Estimates for ideal, clean interfaces

We ran ML-estimated r²SCAN+rVV10 on full-Heusler Co<sub>2</sub>FeAl (110)/cubic magnesium stannide (110) (remark: this method failed a lab check: work of separation) and found that its ideal work of separation (W<sub>sep</sub>) is 2.26 J m⁻².
When tetragonal tungsten monoboride (001)/β-DyH<sub>2</sub> (111) is calculated with ML-estimated r²SCAN+rVV10, the ideal work of separation (W<sub>sep</sub>) is 2.78 J m⁻².